ZnO(0001)–TiH₂ interface by ML-r²SCAN with HSE06 band edges (remark: this method failed a lab check) -> n-type Schottky barrier height -0.45 eV